These calculated values have been blurred a little, so none is exact

* α-quartz silica, pair made of Mg on the Si site and Al on the Si site: approximate HSE (remark: the host may rearrange around Al_Si–Mg_Si(0); the host may rearrange around Mg_Si(0)) Eb for neutral defects (positive = bound) 2.18 eV
* ordered ferroelectric HZO (space group #7), migration of the Na interstitial, charge state +1: approximate r²SCAN migration barrier along [1 0 0] 2.18 eV
* hexagonal lanthanum oxide (space group #164), O vacancy: approximate HSE ε(2+/+) − Ev 3.81 eV
* magnesium oxide, pair made of an O vacancy and N on the O site: approximate HSE (remark: N_O–v_O(+5) may not be converged) Eb for N_O³⁺ + V_O²⁺ ⇌ (N_O–V_O)⁵⁺ (positive = bound) -1.04 eV
* rutile GeO2 (space group P42/mnm), As on Ge's site next to N on O's site: approximate HSE (remark: As_Ge–N_O(+6) may not be converged; the host may rearrange around As_Ge–N_O(+6); N_O(+5) can rearrange into a lower defect; N_O(+5) may not be converged; the host may rearrange around N_O(+5)) Eb for As_Ge⁺ + N_O⁵⁺ ⇌ (As_Ge–N_O)⁶⁺ (positive = bound) -0.53 eV
* zircon-type ZrSiO4 (space group #141), migration of the Ga interstitial, charge state +1: approximate r²SCAN migration barrier along [0 0 1] 0.22 eV
* θ-alumina (space group #12), pair made of interstitial H and an Al vacancy: approximate HSE ε(+/0) − Ev 0.49 eV
* HfO2 (space group Pca21), F on O's site next to N on O's site: approximate HSE Eb for Fermi energy at mid-gap (positive = bound) 0.8 eV
* silicon, pair made of interstitial O and interstitial N: approximate HSE Eb for N_i⁻ + O_i⁰ ⇌ (N_i–O_i)⁻ (positive = bound) 0.72 eV
* fluorite-type calcium fluoride (space group #225), migration of the vanadium interstitial, charge state +2, unpaired electrons: 3: approximate r²SCAN (remark: r2SCAN's barrier changed by -0.35 eV from the smaller supercell to the larger, so it may not be converged in the cell's size) ΔEm for 3D migration 2.18 eV
* aluminum nitride, migration of the Ge interstitial, charge state 0: approximate r²SCAN migration energy for two-dimensional diffusion in the (0 0 1) plane 1.51 eV
* m-zirconia, pair made of Ti on the Zr site and Si on the Zr site: approximate HSE (remark: the host may rearrange around Si_Zr–Ti_Zr(+2)) ε(2+/+) − Ev 0.82 eV
* β-silicon nitride, pair made of a Si antisite on the N site and O on the N site: approximate HSE (remark: some electrons of O_N–Si_N(-4) may be the host's own; O_N–Si_N(-4) may not be converged; the host may rearrange around O_N(-3); some electrons of O_N(-3) may be the host's own) Eb for O_N³⁻ + Si_N⁻ ⇌ (O_N–Si_N)⁴⁻ (positive = bound) 0.52 eV
* cadmium telluride, pair made of Cl on the Te site and As on the Te site: approximate HSE Eb for neutral defects (positive = bound) 1.86 eV
* germanium, migration of the K interstitial, charge state +1: approximate HSE ΔEm for 3D migration 1.19 eV
* zinc selenide, pair made of interstitial H and a Zn vacancy: approximate HSE Eb for neutral defects (positive = bound) 2.69 eV
* gallium nitride, pair made of a N vacancy and C on the Ga site: approximate HSE (remark: C_Ga–v_N can rearrange into a lower defect) ε(+/0) − Ev 3.1 eV
* rhombohedral perovskite lanthanum aluminate, pair made of N on the O site and Ca on the La site: approximate HSE ε(-/2-) − Ev 2.25 eV
* zinc blende boron nitride, pair made of a B vacancy and C on the B site: approximate HSE (remark: v_B(-3) may not be converged) Eb for Fermi energy at the conduction band edge (positive = bound) 1.21 eV
* gallium phosphide, Ga-vacancy-assisted migration of Ga-site In, charge state -3: approximate r²SCAN (remark: The r2SCAN search in 216 sites also met a path whose top is at only about 2.1 eV) ΔEm for 3D migration 2.34 eV
* β-gallium oxide (space group #12), pair made of Be on the Ga site and Be on the Ga site: approximate HSE (remark: the host may rearrange around Be_Ga–Be_Ga(+2)) Eb for Be_Ga⁺ + Be_Ga⁺ ⇌ (Be_Ga–Be_Ga)²⁺ (positive = bound) 0.39 eV
* 2H-MoS2 (space group P63/mmc), F on S's site next to F on S's site: approximate HSE Ec − ε(+/0) 1.05 eV
* 4H-silicon carbide (space group #186), pair made of N on the C site and Mg on the Si site: approximate HSE ε(0/-) − Ev 0.77 eV
* orthorhombic yttrium fluoride (space group #62), migration of the Pt interstitial, charge state +2: approximate r²SCAN migration barrier along [0 1 0] 2.04 eV